Crystal  Method  Remark  Formation energy [eV per atom]
amorphous Zn0.93Hf0.07O0.79N0.19  ML-r2SCAN+rVV10  a learned potential made the glass  -1.48
amorphous Se51Ge25In24  ML-r2SCAN+rVV10  a learned potential made the glass  -0.33
amorphous W81P19  ML-DFT-r2SCAN  a learned potential made the glass  0.20
amorphous ZrO2-BaO (molar ratio 66:34)  ML-r2SCAN+rVV10  a learned potential made the glass  -3.55